Surrogate-model predictions

| crystal | symmetry | case | functional | migration barrier [eV] |
|---|---|---|---|---|
| α-quartz silicon dioxide | P3221 | migration of the Cu interstitial, doubly positive | ML-predicted DFT-HSE06 | 0.12 |
| cadmium telluride (CdTe) | - | migration of the vanadium interstitial, singly positive | ML-estimated DFT-r2SCAN | 0.74 |
| silicon (Si) | - | migration of the Bi interstitial, triply positive | ML-DFT-r2SCAN | 1.43 |
| tetragonal zirconium dioxide | P42/nmc | migration of the Ni interstitial, net charge 0 | estimated DFT-HSE06 | 1.01 |
| θ-aluminum oxide | C2/m | vacancy-mediated P diffusion on the O sublattice, singly positive | estimated DFT-r2SCAN | 2.81 |
| zinc blende boron arsenide | F-43m | migration of the H interstitial, singly negative | ML-predicted DFT-r2SCAN | 1.03 |
| zinc(II) selenide (ZnSe) | - | vacancy-mediated Ti diffusion on the Zn sublattice, singly negative | surrogate DFT-HSE06 | 1.6 |
| rutile titania | P42/mnm | vacancy-mediated Ga diffusion on the O sublattice, singly positive | surrogate DFT-r2SCAN | 2.06 |
| WS2 | P63/mmc | Br migration by the interstitial mechanism, bulk 2H, charge -1 | ML-predicted DFT-r2SCAN | 1.03 |
| AlAs | F-43m | Zn migration by the interstitial mechanism, zinc-blende, charge +2 | ML-predicted DFT-r2SCAN | 0.51 |
| β-gallium(III) oxide | C2/m | migration of the Ag interstitial, doubly positive | ML-estimated DFT-r2SCAN | 0.29 |
| LaAlO3 | R-3c | Zr migration by the interstitial mechanism, rhombohedral, charge +4 | surrogate DFT-r2SCAN | 2.93 |
| α-quartz germania | P3121 | vacancy-mediated C diffusion on the O sublattice, net charge 0 | surrogate DFT-HSE06 | 3.14 |
| 3C-silicon carbide | F-43m | vacancy-mediated Zn diffusion on the Si sublattice, net charge 0 | ML-DFT-HSE06 | 4.74 |
| GaP | F-43m | Pt migration by the interstitial mechanism, zinc-blende, charge +1 | ML-DFT-r2SCAN | 0.62 |